# Properties predicted by machine learning for known or invented materials (not first-principles results)

Within ML-r²SCAN, a neutral N monovacancy (V$_{\mathrm{N}}$) in CuIn$_{2}$Si$_{2}$N$_{5}$ [C2] (N-rich conditions) is found to have a formation energy of 2.24 eV.
A neutral Cd monovacancy (V$_{\mathrm{Cd}}$) in Ac$_{2}$CdBr$_{8}$ [C2/m] (Cd-rich conditions) was studied in ML-r2SCAN+rVV10, where its formation energy equals 4.45 eV.